Output of a DFT surrogate for real and hypothetical materials:

an ML model of a dielectric-dependent hybrid + SOC gives BaTiO3/K0.5Na0.5Ta0.5Nb0.5O3, strained to KNbO3 (001) (remark: this method failed a lab check) an electron barrier from the first layer into the second of -0.06 eV.
an ML model of a dielectric-dependent hybrid + SOC predicts that CaTiO3/NaSbO3, strained to NaNbO3 (001) (remark: this method failed a lab check) has an electron barrier from the first layer into the second of -1.32 eV.